# A fitted model's guesses for known or invented materials

LaMgFe2 (P4/mmm, #123) by ML-DFT (r2SCAN) => reflectance at a wavelength of 633 nm 59.7 %
Ag2Ni3F8 (C2/m, #12), Ag_Ni by ML-r2SCAN with HSE06 band edges (remark: further charges may be stable) => (−/0) CTL below the CBM 2.03 eV
LiTaSe2 (P6_3/mmc, #194), at 300 K by ML-DFT (r2SCAN) => 100 × τ_4ph⁻¹/τ_total⁻¹ for heat-carrying modes 8.4
Mn6InGa (P-6m2, #187) by ML-DFT (r2SCAN) => P(EF) -13 %